At the ML-r2SCAN level, LiN2 (R-3m) shows a phonon-limited resistivity at 300 K of 32 μΩ cm.